* InSeBr homobilayer: ML-r2SCAN+rVV10 (remark: this method failed a lab check) work of separation 0.204 J/m²
* bilayer Ni2PTe2: ML-r2SCAN+rVV10 (remark: this method failed a lab check) work of separation 0.361 J/m²
* MoZnTeO6 homobilayer: ML-r2SCAN+rVV10 (remark: this method failed a lab check) work of separation 0.539 J/m²
* CdCoTe4 homobilayer: ML-r2SCAN+rVV10 (remark: this method failed a lab check) work of separation 0.559 J/m²
* NbS2Br2 homobilayer: ML-r2SCAN+rVV10 (remark: this method failed a lab check) work of separation 0.224 J/m²
* BiSe2O5(OH) homobilayer: ML-r2SCAN+rVV10 (remark: this method failed a lab check) work of separation 0.300 J/m²
* bilayer TiBr2: ML-r2SCAN+rVV10 (remark: this method failed a lab check) work of separation 0.201 J/m²
* LiSeN2H3 homobilayer: ML-r2SCAN+rVV10 (remark: this method failed a lab check) work of separation 0.324 J/m²
* Ti2PTe2 homobilayer: ML-r2SCAN+rVV10 (remark: this method failed a lab check) work of separation 0.371 J/m²
* TaMnTe3 homobilayer: ML-r2SCAN+rVV10 (remark: this method failed a lab check) work of separation 0.327 J/m²
* TaS3 homobilayer: ML-r2SCAN+rVV10 (remark: this method failed a lab check) work of separation 0.345 J/m²
* bilayer BaCNSeF(H2O): ML-r2SCAN+rVV10 (remark: this method failed a lab check) work of separation 0.528 J/m²
* AlOBr homobilayer: ML-r2SCAN+rVV10 (remark: this method failed a lab check) work of separation 0.224 J/m²
* TaAgP2S6 homobilayer: ML-r2SCAN+rVV10 (remark: this method failed a lab check) work of separation 0.253 J/m²
* bilayer Cd3Si4O10(OH)2: ML-r2SCAN+rVV10 (remark: this method failed a lab check) work of separation 0.309 J/m²
* NbP4Br homobilayer: ML-r2SCAN+rVV10 (remark: this method failed a lab check) work of separation 0.307 J/m²
* double-layer Se (group no. 64): ML-r2SCAN+rVV10 (remark: this method failed a lab check) work of separation 0.298 J/m²
* VSbS3 homobilayer: ML-r2SCAN+rVV10 (remark: this method failed a lab check) work of separation 0.341 J/m²
* TaS2Br2 homobilayer: ML-r2SCAN+rVV10 (remark: this method failed a lab check) work of separation 0.224 J/m²
* NiI2 homobilayer: ML-r2SCAN+rVV10 (remark: this method failed a lab check) work of separation 0.228 J/m²
* bilayer TiOCl: ML-r2SCAN+rVV10 (remark: this method failed a lab check) work of separation 0.223 J/m²
* MgGeS3 homobilayer: ML-r2SCAN+rVV10 (remark: this method failed a lab check) work of separation 0.232 J/m²
* NbPtTe5 homobilayer: ML-r2SCAN+rVV10 (remark: this method failed a lab check) work of separation 0.350 J/m²
* CuTe2I homobilayer: ML-r2SCAN+rVV10 (remark: this method failed a lab check) work of separation 0.301 J/m²
* bilayer NbOF3: ML-r2SCAN+rVV10 (remark: this method failed a lab check) work of separation 0.341 J/m²
* ZrSeTe homobilayer: ML-r2SCAN+rVV10 (remark: this method failed a lab check) work of separation 0.300 J/m²
* Li2WSe4 homobilayer: ML-r2SCAN+rVV10 (remark: this method failed a lab check) work of separation 0.205 J/m²
* bilayer MgAsTe3: ML-r2SCAN+rVV10 (remark: this method failed a lab check) work of separation 0.279 J/m²
* bilayer CrAsS3: ML-r2SCAN+rVV10 (remark: this method failed a lab check) work of separation 0.292 J/m²
* TiOBr2 homobilayer: ML-r2SCAN+rVV10 (remark: this method failed a lab check) work of separation 0.213 J/m²
* GaInSe homobilayer: ML-r2SCAN+rVV10 (remark: this method failed a lab check) work of separation 0.322 J/m²
* 2L-La2GeI2 (SG 166): ML-r2SCAN+rVV10 (remark: this method failed a lab check) work of separation 0.197 J/m²